Estimates, from a fitted model

Columns: ML-estimated formation enthalpy per atom [eV/atom]; ML-estimated melting point [K]; ML-estimated Knoop hardness [HV]
Ni2Ge = -0.31 1310 388
BaC6O10 = -1.49 616 282
Pb2SeBr2 = -0.75 830 43.0
MnCo2 = -0.12 1659 331
IrAs2O7 = -1.20 1080 853
CuH2Cl2O = -0.89 523 171
KNdCl4 (space group No. 174) = -2.58 914 62
GdZn0.75Co0.25O2.968 = -2.74 1781 809
C2Au = 0.50 1189 589
dicesium manganese tetrachloride = -2.06 840 56
Sc0.39In0.61N = -0.84 1854 945
KRb2YCl6 = -2.45 1047 54
NSb3 (space group P63/mmc) = 0.19 801 246
NaIn0.93Ge1.07S4 = -0.82 982 210
Mg7CuO8 = -2.80 2292 1155
Cd2SO4 (space group No. 13) = -1.47 1093 274